Output of a DFT surrogate for possibly hypothetical materials (not first-principles results).

InGa₂AsSe₂ (space group P1̄, no. 2), (0 1 0) surface, from the bulk band edges by ML-DFT-r2SCAN -> ionization potential (IP) 5.09 eV
Rb2Pt3US6 (space group Fmmm), (010) surface, from the bulk band edges by ML-DFT-r2SCAN -> ionization potential (IP) 3.01 eV
Sb₂Se₅ (space group C2/m, no. 12), (2 0 1̄) surface, from the bulk band edges by ML-DFT-HSE06 -> ionization potential (IP) 5.33 eV
Mg₂SbN₃ (space group C2/c, no. 15), (2 0 1̄) surface, from the bulk band edges by ML-DFT-HSE06 -> ionization potential (IP) 5.10 eV
La(SeO₄)Cl (space group P2₁/c, no. 14), (1 1 2̄) surface, from the bulk band edges by ML-DFT-HSE06 -> ionization potential (IP) 8.84 eV
Rb₃SeS₂ (space group Pbam, no. 55), (0 1 0) surface, from the bulk band edges by ML-DFT-HSE06 -> ionization potential (IP) 3.56 eV
CsLuSiS₄ (space group P2₁2₁2₁, no. 19), (0 0 1) surface, from the bulk band edges by ML-r2SCAN+rVV10 -> ionization potential (IP) 3.83 eV
RbSSe₆ (space group Pca2₁, no. 29), (1 1 0) surface, from the bulk band edges by ML-DFT-HSE06 -> ionization potential (IP) 5.46 eV
Ba₂VO₃(PO₄) (space group Cm, no. 8), (0 0 1) surface, from the bulk band edges by ML-DFT-r2SCAN -> ionization potential (IP) 6.33 eV
NbON (space group C2/m, no. 12), (1 1 0) surface, from the bulk band edges by ML-DFT-HSE06 -> ionization potential (IP) 7.19 eV
YAu₃S₃ (space group Fddd, no. 70), (0 0 1) surface, from the bulk band edges by ML-DFT-HSE06 -> ionization potential (IP) 6.16 eV
SrLaAgSe3 (space group Cmcm), (010) surface, from the bulk band edges by ML-DFT-HSE06 -> ionization potential (IP) 4.17 eV
CsFeTe₂ (space group Immm, no. 71), (1 0 3) surface, from the bulk band edges by ML-DFT-HSE06 -> ionization potential (IP) 4.78 eV
Rb₂BeGeO₄ (space group P2₁/c, no. 14), (1 0 2) surface, from the bulk band edges by ML-DFT-HSE06 -> ionization potential (IP) 5.51 eV
TlRuBrF₃ (space group P1̄, no. 2), (0 1 0) surface, from the bulk band edges by ML-DFT-HSE06 -> ionization potential (IP) 5.81 eV
PbZn₁₅Si₈O₃₂ (space group P1, no. 1), (0 1 0) surface, from the bulk band edges by ML-DFT-HSE06 -> ionization potential (IP) 7.37 eV
Mg₂HgCdS₄ (space group I4̄2m, no. 121), (1 0 1) surface, from the bulk band edges by ML-DFT-r2SCAN -> ionization potential (IP) 6.48 eV
Ca3LuAs3 (space group Cmcm), (001) surface, from the bulk band edges by ML-DFT-r2SCAN -> ionization potential (IP) 3.56 eV
CaGaAlTe₄ (space group P4/nbm, no. 125), (2 1 0) surface, from the bulk band edges by ML-DFT-HSE06 -> ionization potential (IP) 5.64 eV
Sr₂Cu₂SiS₅ (space group Cmc2₁, no. 36), (0 1 0) surface, from the bulk band edges by ML-DFT-HSE06 -> ionization potential (IP) 5.68 eV
Be₄P₂Te (space group I4/mmm, no. 139), (1 0 3) surface, from the bulk band edges by ML-DFT-HSE06 -> ionization potential (IP) 4.96 eV
Ga₂S₃ (space group I4₁/amd, no. 141), (1 0 0) surface, from the bulk band edges by ML-DFT-r2SCAN -> ionization potential (IP) 6.22 eV
Cu₂ZnGeS₄ (space group Pmn2₁, no. 31), (1 2 0) surface, from the bulk band edges by ML-DFT-r2SCAN -> ionization potential (IP) 5.07 eV
YScAl2B4O12 (space group R3m), (12-38) surface, from the bulk band edges by ML-r2SCAN+U -> ionization potential (IP) 7.62 eV